Values estimated by a neural network for known or invented materials (not simulated directly)

monoclinic VNb2Ti2Te4 (space group Cm) by ML-r2SCAN meta-GGA (remark: without LO-TO splitting) => highest optical phonon frequency at Γ 277 cm⁻¹
hexagonal Y5La6Ac4Br5O20 (space group P6_3/mmc), at a temperature of 300 K by ML-r2SCAN+U => isotopically pure lattice thermal conductivity 2.46 W m⁻¹ K⁻¹
(041) orthorhombic LaCaSi2 surface (space group Cmcm) by ML-RPBE => energy of hydrogen adsorption with the revised Perdew–Burke–Ernzerhof (RPBE) functional -0.44 eV
(010) orthorhombic AmCdCsTe3 surface (space group Cmcm) by ML-r2SCAN+rVV10 => work function φ 2.62 eV